ML-HSE06 + SOC gives the interface of InP with In<sub>0.375</sub>Al<sub>0.625</sub>As<sub>0.6875</sub>Sb<sub>0.3125</sub> on InP(001) (remark: this method failed a lab check) an electron barrier from InP into In<sub>0.375</sub>Al<sub>0.625</sub>As<sub>0.6875</sub>Sb<sub>0.3125</sub> of 0.51 eV.
ML-r²SCAN+rVV10 with HSE06 band edges gives the tetragonal Ti<sub>5</sub>Si<sub>4</sub>(001)/pyrite-type RuSe<sub>2</sub>(100) interface (remark: this method failed a lab check) a Schottky barrier height for electrons of -0.12 eV.
ML-r²SCAN+rVV10 with HSE06 band edges predicts that the monoclinic Y<sub>2</sub>MoO<sub>6</sub>(100)/cubic BaSe(100) heterojunction has a hole barrier from Y<sub>2</sub>MoO<sub>6</sub> into BaSe of -1.49 eV.
ML-DFT-r2SCAN predicts that Al<sub>2</sub>O<sub>3</sub>-Lu<sub>2</sub>O<sub>3</sub>-Ta<sub>2</sub>O<sub>5</sub> glass (molar ratio 51:45:4) (remark: a learned potential made the glass) has a DC dielectric constant of 11.9.
ML-DFT-r2SCAN predicts that B in Mo at 400 K has a segregation free energy at grain boundaries (ΔF<sub>seg</sub>) of -2.96 eV.
an ML model of a dielectric-dependent hybrid + SOC predicts that the interface of Na<sub>0.5</sub>K<sub>0.5</sub>TaO<sub>3</sub> with Na<sub>0.5</sub>K<sub>0.5</sub>SbO<sub>3</sub> on SrTiO<sub>3</sub>(001) (remark: this method failed a lab check) has a hole barrier from K<sub>0.5</sub>Na<sub>0.5</sub>TaO<sub>3</sub> into K<sub>0.5</sub>Na<sub>0.5</sub>SbO<sub>3</sub> of 0.37 eV.
ML-r²SCAN+rVV10 gives ScGeF7 [Pca21] a predicted energy gap of 6.14 eV.
ML-DFT-r2SCAN gives VPt2 on InP(001) a specific interface energy γ<sub>i</sub> of 0.59 J m-2.
ML-DFT-r2SCAN predicts that Pd-doped Au at 400 K has a segregation free energy at grain boundaries (ΔF<sub>seg</sub>) of -0.05 eV.
ML-DFT-r2SCAN gives the AuMg<sub>2</sub>Ti<sub>2</sub>(021) surface [Cmcm] a workfunction of 3.60 eV.
ML-r²SCAN with HSE06 band edges predicts that the interface between Hf<sub>2</sub>Pd and Si(110) (remark: this method failed a lab check) has a Schottky barrier height for electrons of 0.33 eV.
ML-r²SCAN with HSE06 band edges gives Au3In on 4H-SiC(000-1) (remark: this method failed a lab check) a Schottky barrier height for electrons of 2.26 eV.
ML-DFT-r2SCAN predicts that amorphous Zn79Sn16In5 oxide (remark: a learned potential made the glass) has a DC dielectric constant of 13.6.
ML-DFT-r2SCAN gives the Bi<sub>3</sub>HfSc<sub>2</sub>(001) surface [I4/mmm] a surface energy of 0.41 J m-2.
ML-r²SCAN+U gives the (110) surface of Sr3MnTiO7 [I4mm] (from the bulk band edges) a VBM depth below vacuum of 6.03 eV.
ML-DFT-r2SCAN gives HfRhSc<sub>2</sub> [Cmcm] a plasma frequency of 2.64 eV.
ML-r²SCAN+rVV10 predicts that monolayer GeSe on Pt(111) has a W<sub>ad</sub> (unrelaxed) of 2.17 J m-2.
ML-DFT-r2SCAN predicts that the interface between Pd<sub>2</sub>Ga and Ga<sub>2</sub>AsP(001) has a specific interface energy γ<sub>i</sub> of 0.94 J m-2.
ML-r²SCAN+rVV10 with HSE06 band edges predicts that the cubic ZnSe(110)/orthorhombic SrGd<sub>2</sub>O<sub>4</sub>(100) heterojunction (remark: 4f levels left out) has a hole barrier from ZnSe into SrGd<sub>2</sub>O<sub>4</sub> of 0.71 eV.
ML-DFT-r2SCAN gives As<sub>3</sub>YZn<sub>3</sub> [P6<sub>3</sub>/mmc] (remark: without LO-TO splitting) a highest Γ-point phonon frequency of 251 cm⁻¹.
ML-r²SCAN with HSE06's shift gives Ge<sub>48</sub>Pb<sub>30</sub>Si<sub>16</sub>Sb<sub>6</sub> glass (remark: a learned potential made the glass; this method failed a lab check) a predicted E<sub>g</sub> (Tauc) of 0.50 eV.
ML-DFT-r2SCAN predicts that amorphous SiO<sub>2</sub>/HfO<sub>2</sub> with a mixed-oxide dipole layer (75% Tb, 25% Sc) (remark: a learned potential made the glass; this method failed a lab check; the HfO2 is largely crystalline) has a ΔVt of -0.359 V.
ML-DFT-r2SCAN gives N<sub>8</sub>Si<sub>5</sub>Sr<sub>2</sub> [Pnma] an average linear thermal expansion coefficient at 300 K of 4.0 ×10⁻⁶ K⁻¹.
ML-r²SCANh predicts that Sc2SiO5 [Cmcm] has a static dielectric constant ε<sub>0</sub> of 11.3.